Estimates, from a fitted model

# ML-estimated highest phonon frequency [cm⁻¹]; ML-estimated formation enthalpy [eV per atom]; ML-estimated thermal conductivity [W/(cm K)]; ML-estimated melting temperature [kelvins]; ML-estimated rigidity [GPa]
Ir2NbDy3O11: 787 -2.68 0.021 1908 70
LaTlO2: 415 -2.51 0.018 1519 27.1
DyH2.43Cl0.57 (C2/m): 1478 -1.02 0.037 1310 40.3
CeSCl: 278 -2.59 0.014 1671 30.6
Ga3LuB4O12: 1352 -2.70 0.054 1558 78
NbLi3O8: 873 -1.68 0.021 994 35.2
H2Se (No. 57): 3107 -0.07 0.040 306 4.52
LuKO2: 495 -3.08 0.058 2229 60
Fe4I2O9: 767 -1.30 0.033 1262 41.1
Gd8Mn3O8: 445 -2.70 0.021 2015 58
YbSi2Ag4SF13: 810 -2.64 0.0075 841 16.0
Fe2In4O9: 670 -1.84 0.09 1931 69
Sn4ZnI6Cl6: 264 -0.83 0.0049 481 7.3
Na2Ni(MoO4)2: 921 -1.98 0.023 1244 27.6
Cr2HfSrO9: 987 -2.51 0.026 1445 28.0
Er1.72Tb0.2Ir2O6.88: 705 -2.29 0.036 1955 73